Q: What does ML-r2SCAN give for Eu6MnAs6Ir3Pd2O6 (Cm, no. 8)?
A: The plasma frequency is 1.41 eV.

Task: estimate the ML-r2SCAN result for TiZr2NaSi2B6 (P4mm, no. 99).
Answer: plasma frequency 3.50 eV

Q: What does ML-r2SCAN give for AlAu4Sc5 (P4/mmm, no. 123)?
A: The plasma frequency is 4.45 eV.

Task: estimate the ML-r2SCAN result for Mg2C (P4/mmm, no. 123).
Answer: plasma frequency 4.07 eV

Task: estimate the ML-r2SCAN result for Pd3Ni2 (R-3m, no. 166).
Answer: plasma frequency 6.22 eV

Q: What does ML-r2SCAN give for W3FeCr3NbTi2 (P3m1, no. 156)?
A: The plasma frequency is 3.37 eV.

Q: What does ML-r2SCAN give for Rh24Ag3Ga2Ti16Hf9Y6 (R3m, no. 160)?
A: The plasma frequency is 2.09 eV.

Q: What does ML-r2SCAN give for Zn2CoAg2 (C2/c, no. 15)?
A: The plasma frequency is 4.34 eV.

Q: What does ML-r2SCAN give for YAl3 (Pm-3m)?
A: The plasma frequency is 6.12 eV.

Q: What does ML-r2SCAN give for Pt2Ir4Bi6Mg3O24 (P4/mmm, no. 123)?
A: The plasma frequency is 1.51 eV.

Q: What does ML-r2SCAN give for Ga2Cu4OsFe (P4/mmm, no. 123)?
A: The plasma frequency is 3.83 eV.

Q: What does ML-r2SCAN give for ordered Ba0.8Ca0.2Zn (P21/c, no. 14)?
A: The plasma frequency is 2.67 eV.